* Bi4La2NiRh (P-4m2): ML-r2SCAN mean linear thermal expansion at 300 K 14.2 ppm/K
* Ba2BiF9Sn (I-4): ML-r2SCAN mean linear thermal expansion at 300 K 22.7 ppm/K
* AsCr2Mn3O12 (Pccn): ML-r2SCAN, quasi-harmonic to first order mean linear thermal expansion at 300 K by r2SCAN 4.9 10⁻⁶/K
* Nb4GaNSe2 (P-6m2): ML-r2SCAN, quasi-harmonic to first order mean linear thermal expansion at 300 K by r2SCAN 8.6 10⁻⁶/K
* Be3Co3MgO18P3Ti (P-6c2): ML-r2SCAN, quasi-harmonic to first order mean linear thermal expansion at 300 K by r2SCAN 2.9 10⁻⁶/K
* NTi (P6_3/mmc): ML-r2SCAN, quasi-harmonic to first order mean linear thermal expansion at 300 K by r2SCAN 6.5 10⁻⁶/K
* B12Li2Ti5 (R-3m): ML-r2SCAN+rVV10, quasi-harmonic to first order mean linear thermal expansion at 300 K by r2SCAN 8.2 10⁻⁶/K
* O4RuTa (I4_1/a): ML-r2SCAN mean linear thermal expansion at 300 K 3.9 ppm/K
* Mg3Cu2Si2 (Pbcm): ML-r2SCAN, quasi-harmonic to first order mean linear thermal expansion at 300 K by r2SCAN 17.1 10⁻⁶/K
* RhTa3 (Immm): ML-r2SCAN mean linear thermal expansion at 300 K 5.9 ppm/K
* Hf12Mg3P4PbO12 (Cmce): ML-r2SCAN, quasi-harmonic to first order mean linear thermal expansion at 300 K by r2SCAN 7.3 10⁻⁶/K
* Au5Th (P6/mmm): ML-r2SCAN, quasi-harmonic to first order mean linear thermal expansion at 300 K by r2SCAN 15.4 10⁻⁶/K
* Ca2GeSe2Te (Pna2_1): ML-r2SCAN+rVV10 mean linear thermal expansion at 300 K 15.0 ppm/K
* Bi3Nb2Sc3Zr4 (Imm2): ML-r2SCAN+rVV10, quasi-harmonic to first order mean linear thermal expansion at 300 K by r2SCAN 8.9 10⁻⁶/K
* CFeNRu (P4/mmm): ML-r2SCAN, quasi-harmonic to first order mean linear thermal expansion at 300 K by r2SCAN 7.0 10⁻⁶/K
* Si3TaN4 (Pm-3m): ML-r2SCAN mean linear thermal expansion at 300 K 9.9 ppm/K
* AlGaCo6Ge4 (P3): ML-r2SCAN, quasi-harmonic to first order mean linear thermal expansion at 300 K by r2SCAN 11.7 10⁻⁶/K
* Li5UO5 (C2/m): ML-r2SCAN mean linear thermal expansion at 300 K 17.8 ppm/K
* Co8IrS8 (Fm-3m): ML-r2SCAN mean linear thermal expansion at 300 K 8.9 ppm/K
* Hf5O16Th2Zr (P2_1/c): ML-r2SCAN mean linear thermal expansion at 300 K 6.7 ppm/K
* GaO4Sb (I4_1md): ML-r2SCAN, quasi-harmonic to first order mean linear thermal expansion at 300 K by r2SCAN 4.9 10⁻⁶/K
* Ir4MoNi3Rh20 (R-3m): ML-r2SCAN, quasi-harmonic to first order mean linear thermal expansion at 300 K by r2SCAN 8.4 10⁻⁶/K
* BaSnGe (Pnma): ML-r2SCAN mean linear thermal expansion at 300 K 17.8 ppm/K
* DyHfN2 (Pnma): ML-r2SCAN, quasi-harmonic to first order mean linear thermal expansion at 300 K by r2SCAN 6.7 10⁻⁶/K
* AlCd2Ga3Se8 (Cmcm): ML-r2SCAN, quasi-harmonic to first order mean linear thermal expansion at 300 K by r2SCAN 8.4 10⁻⁶/K
* Cu11La3 (Immm): ML-r2SCAN, quasi-harmonic to first order mean linear thermal expansion at 300 K by r2SCAN 16.2 10⁻⁶/K
* AuCaSb (F-43m): ML-r2SCAN mean linear thermal expansion at 300 K 16.1 ppm/K
* Mo2O8RbY (P-3m1): ML-r2SCAN, quasi-harmonic to first order mean linear thermal expansion at 300 K by r2SCAN 11.8 10⁻⁶/K
* ClF7Ra4 (P4/nmm): ML-r2SCAN mean linear thermal expansion at 300 K 20.2 ppm/K
* Sb4Pd10PtRh3 (Pmn21): ML-r2SCAN, quasi-harmonic to first order mean linear thermal expansion at 300 K by r2SCAN 11.9 10⁻⁶/K
* AlGaOs (Fdd2): ML-r2SCAN, quasi-harmonic to first order mean linear thermal expansion at 300 K by r2SCAN 7.0 10⁻⁶/K
* Fe3Nb2 (P4/mmm): ML-r2SCAN, quasi-harmonic to first order mean linear thermal expansion at 300 K by r2SCAN 8.1 10⁻⁶/K